Surrogate-model predictions

2H-AlN, Y on the Al site paired with S on the N site | ML-HSE06 | pairing energy (positive if bound) for S(N) (q = +1) + Y(Al) (q = 0) ⇌ (S(N)-Y(Al)) (q = +1): -0.08 eV
α-Al2O3 in R-3c, Li on the Al site paired with Cl on the O site | ML-HSE06 | pairing energy (positive if bound) for neutral defects: 8.57 eV
α-quartz SiO2 in P3_221, H in an interstitial position paired with Cu in an interstitial position | ML-predicted HSE06 (remark: shallow levels aren't counted) | ε(0/2+) − Ev: 3.42 eV
monoclinic HfZrO4 in Pc, In on the Hf site paired with Cu on the Hf site, chemically ordered alloy | surrogate HSE06 (remark: shallow levels aren't counted) | ε(3-/2-) − Ev: 1.96 eV
zinc-blende ZnSe in F-43m, Li on Zn's site next to Si on Zn's site | ML-estimated HSE06 | pairing energy (positive if bound) for Li(Zn) (q = -1) + Si(Zn) (q = 0) ⇌ (Li(Zn)-Si(Zn)) (q = -1): 0.2 eV
4H-SiC in P6_3mc, Ta interstitial migration, 3+ charge state | surrogate r2SCAN | migration barrier: 2.19 eV
B3 AlAs, Mg on the Al site paired with C on the As site | ML-predicted HSE06 | pairing energy (positive if bound) for neutral defects: -0.05 eV
monoclinic HfO2 in P2_1/c, O self-interstitial paired with a Hf-on-O antisite | estimated HSE06 (remark: shallow levels aren't counted) | Ec − ε(-/0): 1.27 eV
hexagonal La2O3 in P-3m1, O self-interstitial paired with C in an interstitial position | estimated HSE06 | pairing energy (positive if bound) for Fermi energy at mid-gap: 2.04 eV
zircon-type HfSiO4, vacant O site paired with As on the O site | ML-estimated HSE06 | pairing energy (positive if bound) for As(O) (q = 0) + Va(O) (q = +2) ⇌ (As(O)-Va(O)) (q = +2): 1.52 eV
diamond-cubic Ge in Fd-3m, Si–vacancy pair moving on the Ge sublattice, 2- charge state | estimated r2SCAN | migration barrier: 1.14 eV
monoclinic ZrO2 in P2_1/c, H in an interstitial position paired with Ni on the Zr site | ML-estimated HSE06 (remark: shallow levels aren't counted) | ε(4-/3-) − Ev: 5.2 eV